Neural-network predictions for possibly hypothetical materials.

When amorphous SiO2/HfO2 with an oxide layer of 50% Rb and 50% Zr is calculated with ML-DFT-r2SCAN (remark: a learned potential made the glass; this method failed a lab check; the HfO2 is largely crystalline), the threshold shift is -1.154 V.
We ran ML-DFT-r2SCAN on a-SiO$_{2}$/(Zr,Y)O$_{x}$/a-HfO$_{2}$ (Zr:Y = 75:25 in the interlayer) (remark: a learned potential made the glass; this method failed a lab check; the HfO2 is largely crystalline) and found that its threshold shift is -0.152 V.